RbAu(NpO3)4 in C2 / ML-r²SCAN / hole mass: 10.2 m_e
Ca2Sr(AsO4)2 in R-3m / ML-r²SCAN / hole mass: 3.5 m_e
SiB5C in C2/m / ML-r²SCAN / hole mass: 0.66 m_e
Ca7Ni12ReO32 in Cm / ML-r2SCAN+U / hole mass: 8.0 m_e
AgTmS2 in R3m / ML-r²SCAN / hole mass: 0.80 m_e
H2TeCl6 in C2/c / ML-r2SCAN+rVV10 / hole mass: 3.5 m_e
BiRhSe in P213 / ML-HSE06 with spin-orbit coupling where it matters, averaged at 300 K, over all directions / mean hole mass in HSE06: 0.33 mₑ
LuAu3O6 in P-3m1 / ML-r²SCAN / hole mass: 2.43 m_e
Na3LiTl4Ag8Cl24 in R3 / ML-r2SCAN+rVV10 / hole mass: 2.84 m_e
In2GeS4 in C2/m / ML-r²SCAN / hole mass: 0.41 m_e
Ge2TiO6 in Pnma / ML-r2SCAN+rVV10, averaged at 300 K / mean hole mass: 2.99 mₑ
TlCoTeO5 in C2/c / ML-r2SCAN+U / hole mass: 4.6 m_e
Na3Mg2RuO6 in C2/m / ML-r²SCAN / hole mass: 5.4 m_e
Tl6As6Se2S19 in Immm / ML-r²SCAN / hole mass: 2.78 m_e
CsRbSr3Cl8 in C2/m / ML-r2SCAN+rVV10 / hole mass: 7.3 m_e
LaMgGeBr in P4/nmm / ML-r²SCAN / hole mass: 0.84 m_e
RbKS in Pnma / ML-r2SCAN+rVV10 / hole mass: 4.0 m_e
LuZn3In2Bi3O12 in Cmm2 / ML-r²SCAN / hole mass: 2.92 m_e
Zn5Mn3O8 in Pm / ML-r2SCAN+U / hole mass: 3.20 m_e
Mn3Ge2MoF14 in P-1 / ML-r2SCAN+U+rVV10 / hole mass: 12.9 m_e
CsRbP2S4 in C2 / ML-r2SCAN+rVV10 / hole mass: 3.21 m_e
BiCuSI2 in P3m1 / ML-r2SCAN+rVV10 / hole mass: 1.85 m_e
HgCa2Se2O in Cmc2_1 / ML-HSE06 with spin-orbit coupling where it matters, averaged at 300 K, over all directions / mean hole mass in HSE06: 1.18 mₑ
CdZnSeS in Pca2_1 / ML-r²SCAN / hole mass: 0.89 m_e